Predictions of a model fitted to DFT for possibly hypothetical materials (not first-principles results):

ML-r2SCAN+rVV10 run on Ac₂SbAs (No. 166) finished: enthalpy of formation = -1.63 eV/atom
ML-r²SCAN run on Nd₃Te₂ (No. 62) finished: enthalpy of formation = -1.36 eV/atom